Surrogate-model predictions

TiO2-SiO2 glass (molar ratio 87:13) by ML-r2SCAN+rVV10 (remark: a learned potential made the glass) -> mass per unit volume 3.66 g/cm3
In2O3–SiO2–Ga2O3–SnO2 glass (43.1 mol% In2O3, 38.5 mol% SiO2, 10.8 mol% Ga2O3, 7.7 mol% SnO2) by ML-r2SCAN+rVV10 (remark: a learned potential made the glass) -> mass per unit volume 5.52 g/cm3
Ge19Te40Se41 glass (at.%) by ML-r2SCAN+rVV10 (remark: a learned potential made the glass) -> mass per unit volume 4.85 g/cm3
Zr29Te26Se45 glass (at.%) by ML-r2SCAN+rVV10 (remark: a learned potential made the glass) -> mass per unit volume 5.22 g/cm3
amorphous Zr42Hf34La15Si9 oxide by ML-r2SCAN+rVV10 (remark: a learned potential made the glass) -> mass per unit volume 6.68 g/cm3
amorphous P55Ta45 oxide by ML-r2SCAN+rVV10 (remark: a learned potential made the glass) -> mass per unit volume 4.79 g/cm3
SiO2–P2O5–Al2O3 glass (71.8 mol% SiO2, 21.8 mol% P2O5, 6.4 mol% Al2O3) by ML-r2SCAN+rVV10 (remark: a learned potential made the glass) -> mass per unit volume 2.33 g/cm3
glassy Au73Hf12Ir4B11 (at.%) by ML-r²SCAN (remark: a learned potential made the glass) -> mass per unit volume 14.74 g/cm3
amorphous Hf91Y9 oxide by ML-r2SCAN+rVV10 (remark: a learned potential made the glass) -> mass per unit volume 9.17 g/cm3
TiO2–SiO2–Lu2O3–ZrO2 glass (36.5 mol% TiO2, 35.4 mol% SiO2, 10.5 mol% Lu2O3, 17.7 mol% ZrO2) by ML-r2SCAN+rVV10 (remark: a learned potential made the glass) -> mass per unit volume 4.66 g/cm3
Hf56B44 glass (at.%) by ML-r²SCAN (remark: a learned potential made the glass) -> mass per unit volume 12.01 g/cm3
glassy Ca71Ti17La8B4 (at.%) by ML-r²SCAN (remark: a learned potential made the glass) -> mass per unit volume 2.15 g/cm3
Ta2O5–Y2O3–SiO2 glass (63.7 mol% Ta2O5, 13.3 mol% Y2O3, 23 mol% SiO2) by ML-r2SCAN+rVV10 (remark: a learned potential made the glass) -> mass per unit volume 6.69 g/cm3
Sn0.59Bi0.2Al0.14B0.07O0.81N0.66 glass by ML-r2SCAN+rVV10 (remark: a learned potential made the glass) -> mass per unit volume 6.31 g/cm3
Al2O3–Nb2O5–HfO2 glass (34.1 mol% Al2O3, 24.6 mol% Nb2O5, 41.3 mol% HfO2) by ML-r2SCAN+rVV10 (remark: a learned potential made the glass) -> mass per unit volume 5.48 g/cm3
Ca37Cu32Ag14Se17 glass (at.%) by ML-r2SCAN+rVV10 (remark: a learned potential made the glass) -> mass per unit volume 4.61 g/cm3